Approximate values: calculated results with some random noise added.

Method: approximate DFT-r2SCAN; property: migration energy barrier E_m parallel to the (0 0 1) plane; structure: As migration by the interstitial mechanism in GaN (P63mc, wurtzite, charge +3); value: about 0.96 eV.
The approximate DFT-HSE06 (-/2-) level relative to the valence band maximum for a defect pair of the fluorine interstitial and scandium on the hafnium site in m-HfO₂ (remark: the host may rearrange around Sc_Hf–F_i(-1); Sc_Hf–F_i can rearrange into a lower defect) is about 1.76 eV.
The approximate r2SCAN+rVV10 with HSE06 band edges ΔE_c (film relative to the substrate) for cubic BP(100) grown on orthorhombic ScAlN₂(010) [wurtzite (10-10)] is about 0.1 eV.
The value we adopt for the approximate HSE06 + spin-orbit coupling segregation energy ΔE_seg vs. bulk of a substitutional sulfur impurity at the amorphous-Ti₀.₅₀Si₀.₅₀-on-Si contact (sample 11, atomic plane 1, Si site 3, first shell of 6 Ti and 2 Si) is -3.07 eV.
Approximate DFT-r2SCAN puts the solute partitioning energy from germanium into Si₀.₅Ge₀.₅ for Mg in place of Ge or Si at the interface of Si0.5Ge0.5 on Ge(001) (1.55×10¹⁴ per cm²) (remark: the alloy is an ordered stand-in) at about 0.5 eV.
In approximate DFT-HSE06, the metastable (+/0) level relative to the valence band maximum associated with a defect pair of chlorine on the oxygen site and carbon on the oxygen site in monoclinic ZrO₂ (P2₁/c, monoclinic) (remark: a level of C_O–Cl_O may be missing) is about 2.90 eV.
We report the approximate r2SCAN+rVV10 with HSE06 band edges ΔE_c (top layer relative to the bottom layer) for a ZrSSe/PtSeS van der Waals heterostructure as about -0.82 eV.
